Estimated by a model fitted to DFT

formula; system; theory; result
wurtzite AlN; nearest-neighbour pair of Ba occupying one Al site and Li substituting for Al; surrogate HSE06; binding energy for Ba_Al(0) + Li_Al(-1) → Ba_Al–Li_Al(-1) 1.24 eV
4H-SiC; first-neighbour pair formed by the Li_i defect and C substituting for Si; ML-HSE06; fixed-charge binding energy for C_Si(0) + Li_i(-1) → C_Si–Li_i(-1) 1.36 eV